Predictions of a model fitted to DFT for known or invented materials (not calculations).

[ML-r2SCAN+rVV10 with HSE06 band edges] Im3̄m Cr(110)/P3̄1m BaSb₂O₆(101̄1) contact (remark: this method failed a lab check): n-type barrier height = 0.48 eV
[ML-r2SCAN+rVV10 with HSE06 band edges] C2/m TaSb2(20-1) on P41212 TeO2(100) (remark: this method failed a lab check): n-type barrier height = 2.00 eV
[ML-r2SCAN+rVV10 with HSE06 band edges] P3̄m1 SiTe₂(0001)/Pnma NaMgF₃(010) contact (remark: this method failed a lab check): n-type barrier height = 4.95 eV
[ML-r2SCAN+rVV10 with HSE06 band edges] P6₃/mmc Pt₂Si₃(101̄0)/I4̄2d MgGeAs₂(100) contact (remark: this method failed a lab check): n-type barrier height = 0.93 eV
[ML-r2SCAN+rVV10 with HSE06 band edges] Im3̄m Nb(100)/P4/nmm ThOTe(001) contact (remark: this method failed a lab check): n-type barrier height = -0.23 eV
[ML-r2SCAN+rVV10 with HSE06 band edges] Cmcm ZrGe₂(010)/F4̄3m TiPtGe(110) contact (remark: this method failed a lab check): n-type barrier height = 0.94 eV
[ML-r2SCAN+rVV10 with HSE06 band edges] Cmcm NbB(010)/Pnma La₂TiO₅(100) contact (remark: this method failed a lab check): n-type barrier height = 0.85 eV
[ML-r2SCAN+rVV10 with HSE06 band edges] Fm-3m Co2FeAl(111) on P-4m2 InGaP2(100) [zincblende (110)], fit 3 (remark: this method failed a lab check): n-type barrier height = 0.86 eV
[ML-r2SCAN+rVV10 with HSE06 band edges] C2/m Nb₂Se(001)/F4̄3m ScNiSb(110) contact (remark: this method failed a lab check): n-type barrier height = 0.32 eV
[ML-r2SCAN+rVV10 with HSE06 band edges] Fm3̄m Cu(100)/P4₁2₁2 MgAs₄(100) contact (remark: this method failed a lab check): n-type barrier height = 0.86 eV
[ML-r2SCAN+rVV10 with HSE06 band edges] I4/mcm Mo₅Si₃(110)/P3₂21 SiO₂(011̄1) contact, fit 2 (remark: this method failed a lab check): n-type barrier height = 3.38 eV
[ML-r2SCAN+rVV10 with HSE06 band edges] P-421c Pd4Se(100) on Fm-3m LiI(111) (remark: this method failed a lab check): n-type barrier height = 2.83 eV
[ML-r2SCAN+rVV10 with HSE06 band edges] R3̄m Bi(0001)/F4̄3m BAs(111)B contact (remark: this method failed a lab check): n-type barrier height = 1.50 eV
[ML-r2SCAN+rVV10 with HSE06 band edges] P6/mmm NbB₂(101̄1)/P4̄m2 AlInP₂(112) [zincblende (110)] contact (remark: this method failed a lab check): n-type barrier height = 0.83 eV
[ML-r2SCAN+rVV10 with HSE06 band edges] Fm-3m ThN(111) on P21 HfZrO4(102) [ferroelectric hafnia (210)] (remark: this method failed a lab check): n-type barrier height = 1.05 eV
[ML-r2SCAN+rVV10 with HSE06 band edges] Pm-3m YPt3(100) on I-42m Cu2ZnGeSe4(001) (remark: this method failed a lab check): n-type barrier height = 0.27 eV